Estimates, from a fitted model

For each compound: ML-estimated direct band-gap energy [eV]; ML-estimated melting temperature T_m [K]; ML-estimated thermal conductivity [W/m·K]; ML-estimated modulus of rigidity [GPa]
La₀.₉In₁.₁S₃ [C2/m]: 2.15 1400 1.1 29.4
GeSe0.95S0.05: 1.21 850 1.5 19.5
Ba₅O₁₅V₄: 4.57 1700 1.9 29.6
Sc₀.₁₃Ga₁.₈₇O₃: 5.27 1900 6.4 79
Br₂Cs₂F₄Ti: 3.57 750 0.8 8.6
Cu₃GaNbS₅: 2.55 1400 2.3 27.2
AgCdScTe3: 1.21 1200 0.70 16.4
KLaSe₃Sr: 3.33 1600 1.8 19.2
Ag₂Se₄SiZn: 2.31 1100 0.43 17.4
Cl₇Mg₂Rb₃: 7.23 840 1.2 13.0
GaP₀.₉₃Bi₀.₀₇: 1.93 1400 17 50
lead(IV) sulfide [I4/mcm]: 1.53 1000 1.4 25.0
H₆O₁₀P₂Ti [P2₁]: 4.86 650 2.0 23.1
Ga4SiC4: 2.60 1500 10 99
Cs2AgBiBr1.3I4.7: 2.07 790 0.28 8.1
InSnTe₃: 0.93 830 0.56 12.9
CeCuLuSe₃: 1.35 1600 1.2 30.0
AlGaSb2: 1.41 1000 18 31.8
MoN₃Tm: 2.25 1700 6.8 58
C₄In₄Si: 1.61 1100 6.9 55
La₄O₉Sb₂: 3.84 1700 2.0 31.7
LaMoN₃: 1.91 1900 7.6 74
Sn₀.₈₁Ge₀.₁₉S: 1.37 950 0.9 19.5